Estimates for ideal, clean interfaces

- Ti (0001)–rock salt-structured LiCl (001) interface: ML-predicted r2SCAN+rVV10 (remark: this method failed a lab check: a work of adhesion's change between two substrates) work of separation 0.57 J/m²
- P-62m TaN (10-11)/Pbam Ru5Si3 (010): ML-predicted r2SCAN+rVV10 work of separation 3.31 J/m²